formula & method & n-type SBH [eV] \\
\hline
Ce (111)/orthorhombic perovskite-structured CaZrO3 (001) interface & ML-r²SCAN+rVV10 with HSE06 band edges & 0.9 \\